Ca6GeAsN2 [P4_2/mnm, No. 136] | ML-r²SCAN | ΔHf: -1.02 eV/atom